Neither calculated nor measured, every value below is a machine-learned model's estimate of what the named method would find. Some random noise has been added.

Method: ML-estimated HSE06; property: pair binding energy for neutral pair from neutral constituents (> 0 is attractive); structure: Ta incorporated on the Si sublattice adjacent to Ta incorporated on the Ge sublattice (Ta(Si)–Ta(Ge)) in zinc blende SiGe (ordered arrangement of the alloy atoms); value: 2.10 eV.
We consider the Al interstitial placed at the alpha-FeSi2-on-Si(100) interface (remark: an idealized interface), for which the ML-estimated r2SCAN dopant segregation energy is about -2.62 eV.
For the segregation energy per dopant atom for an interface between PtSi and Ge(111) containing an extra Zn atom between lattice sites (remark: an idealized interface), the ML-estimated r2SCAN value is -1.8 eV.
Estimated best-site segregation energy for Sc at an interstitial site placed at the ZrSi2-on-Ge(111) interface (remark: an idealized interface) (ML-estimated r2SCAN): about -2.3 eV.
ML-estimated r2SCAN+rVV10 predicts the film-substrate work of separation (including relaxation, with the impurity remaining on the surface where it is more stable) for the Ir(111)/Sr-terminated SrHfO3(010) interface after the addition of Cl at 0.60 monolayer coverage (remark: this method failed a lab check: a work of adhesion's change between two substrates) to be 0.92 J/m2.
[ML-estimated HSE06] The stepwise interstitial binding energy for a single Co interstitial held at a monovacancy with four P substituted in its first shell in Ge (remark: all defects neutral) is 4.07 eV.
ML-estimated HSE06 puts the association energy for neutral defects (> 0 is attractive) for a chromium interstitial next to phosphorus incorporated on the nitrogen sublattice in h-BN (No. 194) at 0.72 eV.
We report the ML-estimated r2SCAN interface segregation energy (lowest-energy interface site minus semiconductor bulk site) for the Li interstitial located at the Ge(111)/Zr3Si2 boundary (remark: an idealized interface) as -1.3 eV.
Turning to the Ag(111)/Sr-terminated SrHfO3(010) interface after the addition of 8.5e14 Cl atoms per square centimetre (remark: this method failed a lab check: a work of adhesion's change between two substrates), the ML-estimated r2SCAN+rVV10 relaxed interfacial work of separation amounts to 0.6 J/m2.
System: W(110) bonded to LaAlO3(10-14) with a sheet density of 1.2e15 Mn atoms per cm² in between (remark: not checked against measurements); functional: ML-estimated r2SCAN; relaxed work of separation: 1.70 J/m2.
The ML-estimated HSE06 binding energy (positive if they attract) (between neutral defects) for interstitial Cl next to interstitial Cu in rutile SnO2 (P42/mnm) is about 1.3 eV.
With ML-estimated r2SCAN, the energy of segregation (dopant at the optimal interface site minus dopant in the semiconductor) for an interstitial W atom where Ca meets Si(110) (remark: an idealized interface) is -2.2 eV.
ML-estimated r2SCAN | the Zn_i defect at the Ge(100) face beneath a layer of CaSi (CrB type) (remark: an idealized interface) | segregation energy (negative when the best interface site is more stable than a site inside the semiconductor) | -2.70 eV
When Mg(0001) in contact with LiF(110) across an interface containing 1/3 ML of Cl (remark: this method failed a lab check: a work of adhesion's change between two substrates) is treated with ML-estimated r2SCAN+rVV10, the relaxed work of separation (cost per unit area of detaching the film, with the impurity on the more favourable face) is about 0.5 J/m2.
